These calculated values have been blurred a little, so none is exact.

With exchange and correlation described by approximate r2SCAN meta-GGA, the interfacial segregation energy (Ge bulk reference) for interfacial Li_i in GaAs/Ge(001) (0.78·10¹⁴ at./cm²) is -0.1 eV.
If approximate HSE06 hybrid DFT is used for substitutional Bi on Ge or Si sites at the Si₀.₅Ge₀.₅/Si(111) interface (1.95·10¹⁴ at./cm²) (remark: the alloy is an ordered stand-in), the resulting dopant energy at the interface relative to that in bulk Si₀.₅Ge₀.₅ is about -0.1 eV.
The predicted dopant energy at the interface relative to that in bulk InP for interstitial F at the In₀.₅Ga₀.₅As/InP(001) interface (1.43·10¹⁴ at./cm²), using approximate r2SCAN meta-GGA, is -0.2 eV.
Going by approximate r2SCAN meta-GGA, the interfacial segregation energy (Ge bulk reference) for N incorporated on Ge or Si sites at the boundary between the Ge layer and the underlying Si(001) (1.69·10¹⁴ at./cm²) (remark: another sort of site lies lower) should be -0.55 eV.
In approximate r2SCAN meta-GGA, the dopant energy at the interface relative to that in bulk Si₀.₇₅Ge₀.₂₅ associated with substitutional N on Ge or Si sites at the Si₀.₇₅Ge₀.₂₅/Si(001) interface (0.84·10¹⁴ at./cm²) (remark: another sort of site lies lower; the alloy is an ordered stand-in; a nearly equal site gives another shift) is about 0.08 eV.
The entry for S_P at the In₀.₅Al₀.₅P/In₀.₅Ga₀.₅P(001) interface (1.55·10¹⁴ at./cm²) records the approximate r2SCAN meta-GGA dopant energy at the interface relative to that in bulk In₀.₅Ga₀.₅P as 0.01 eV.
For Tl in place of Ge or Si at the interface of Si0.5Ge0.5 on Si(001) (1.69×10¹⁴ per cm²) (remark: the alloy is an ordered stand-in), the interfacial segregation energy (Si bulk reference) at the approximate r2SCAN meta-GGA level of theory is about -0.22 eV.
Going by approximate HSE06 hybrid DFT, the dopant energy at the interface relative to that in bulk In₀.₅Al₀.₅As for a substitutional Be impurity (Al or In site) at the In₀.₅Al₀.₅As/InP(001) interface (1.43·10¹⁴ at./cm²) should be about 0.01 eV.
For Be in place of Ge at the interface of GaAs on Ge(110) (1.46×10¹⁴ per cm²), we find the approximate r2SCAN meta-GGA interfacial segregation energy (Ge bulk reference) to be -0.19 eV.
With exchange and correlation described by approximate r2SCAN meta-GGA, the dopant energy at the interface relative to that in bulk GaAs for Be in place of Ga or In at the interface of In0.25Ga0.75As on GaAs(001) (0.78×10¹⁴ per cm²) is about -0.1 eV.
For the dopant energy at the interface relative to that in bulk In₀.₅Ga₀.₅As for Sc_Al, Sc_Ga or Sc_In at the In₀.₅Al₀.₅As/In₀.₅Ga₀.₅As(001) interface (0.72·10¹⁴ at./cm²), the approximate r2SCAN meta-GGA value is -0.03 eV.
Result for B incorporated on Ge or Si sites at the boundary between the Ge layer and the underlying Si(001) (0.84·10¹⁴ at./cm²), approximate r2SCAN meta-GGA level, interfacial segregation energy (Ge bulk reference): about 0.1 eV.
The approximate r2SCAN meta-GGA result for the interfacial segregation energy (Si bulk reference) of GaP on Si(001) with C incorporated on Si sites at the interface (0.84·10¹⁴ at./cm²) is about -0.37 eV.
The predicted interfacial segregation energy (Si bulk reference) for interfacial Li_i in Si₀.₅Ge₀.₅/Si(110) (1.19·10¹⁴ at./cm²) (remark: the alloy is an ordered stand-in), using approximate HSE06 hybrid DFT, is -0.1 eV.
The entry for substitutional As on Ge or Si sites at the Si₀.₅Ge₀.₅/Si(111) interface (0.65·10¹⁴ at./cm²) (remark: the alloy is an ordered stand-in) records the approximate r2SCAN meta-GGA interfacial segregation energy (Si bulk reference) as 0.05 eV.
Going by approximate r2SCAN meta-GGA, the dopant energy at the interface relative to that in bulk GaN for interstitial Cl at the In₀.₂₅Ga₀.₇₅N/GaN(0001) interface (2.85·10¹⁴ at./cm²) should be -1.18 eV.
Result for As in place of N at the interface of AlN on GaN(0001) (0.71×10¹⁴ per cm²), approximate r2SCAN meta-GGA level, dopant energy at the interface relative to that in bulk GaN: about -0.03 eV.
Our approximate r2SCAN meta-GGA estimate of the dopant energy at the interface relative to that in bulk GaAs for a substitutional Cd impurity (Ga or In site) at the In₀.₅Ga₀.₅P/GaAs(001) interface (0.78·10¹⁴ at./cm²) is about -0.06 eV.
